Machine-learning estimates, not calculations

surrogate r²SCAN run on rutile SnO2 (P42/mnm), Fe_{i} diffusion, +3 charge state finished: migration barrier = 0.53 eV
ML-r²SCAN run on Y2O3 (Ia-3), P migration by the vacancy mechanism, bixbyite, on O's site, paired with a vacancy of O, charge -1 finished: migration barrier = 2.83 eV
ML-predicted HSE06 run on α-quartz SiO2 (P3221), Br_{i} diffusion, -1 charge state finished: migration barrier = 0.27 eV
estimated r²SCAN run on rock-salt MgO (Fm-3m), Be_{i} diffusion, neutral finished: migration barrier = 1.61 eV
estimated r²SCAN run on wurtzite BeO (P63mc), Fe_{i} diffusion, +1 charge state finished: migration barrier = 1.08 eV
surrogate r²SCAN run on rhombohedral YOF (R-3m), W_{i} diffusion, +4 charge state finished: migration barrier = 1.89 eV
surrogate r²SCAN run on ZnS (F-43m), Sb migration by the interstitial mechanism, zinc-blende, charge +1 finished: migration barrier = 0.71 eV
surrogate r²SCAN run on rutile TiO2 (P42/mnm), diffusion of the Ta_{Ti}-v_{Ti} complex, -3 charge state finished: migration barrier = 2.43 eV
ML-predicted r²SCAN run on BAs (F-43m), H migration by the interstitial mechanism, zinc-blende, charge -1 finished: migration barrier = 1.26 eV
ML-estimated r²SCAN run on fluorite-type CoSi2 (Fm-3m), diffusion of the C_{Co}-v_{Co} complex finished: migration barrier = 2.76 eV
ML-HSE06 run on ZnO (P63mc), Mn migration by the interstitial mechanism, wurtzite, charge +3 finished: migration barrier = 0.92 eV
ML-predicted HSE06 run on ZnSe (F-43m), Ti migration by the vacancy mechanism, zinc-blende, on Zn's site, paired with a vacancy of Zn, charge -1 finished: migration barrier = 1.62 eV
surrogate r²SCAN run on fcc Cu (Fm-3m), diffusion of the Sr_{Cu}-v_{Cu} complex finished: migration barrier = 1.34 eV
ML-HSE06 run on Al2O3 (C2/m), Ta migration by the vacancy mechanism, θ-phase, on Al's site, paired with a vacancy of Al, charge -1 finished: migration barrier = 2.81 eV
ML-predicted r²SCAN run on zinc-blende ZnTe (F-43m), Be_{i} diffusion, +2 charge state finished: migration barrier = 0.55 eV
estimated HSE06 run on La2O3 (P-3m1), Ta migration by the vacancy mechanism, hexagonal, on La's site, paired with a vacancy of La, charge -2 finished: migration barrier = 2 eV